Estimates for ideal, clean interfaces

Zn(0001) in contact with Ni₂Si(101) (Co2Si structure) / ML-estimated r²SCAN+rVV10 (remark: this method has passed no lab check, and failed one on pairs that react) / work of separation: 2.43 J/m²
K₂Pt(110) (Fm3̄m) on a SrO(100) (Fm3̄m) substrate / ML-estimated r²SCAN+rVV10 / work of separation: 0.52 J/m²
PaAs(100) (Fm3̄m) on a KLuS₂(101̄4) (R3̄m) substrate / ML-estimated r²SCAN+rVV10 (remark: this method failed a lab check: work of separation) / work of separation: 1.44 J/m²
P63/mmc V2AlC(0001) on P-31c Ti3O(10-11) / ML-estimated r²SCAN+rVV10 / work of separation: 4.1 J/m²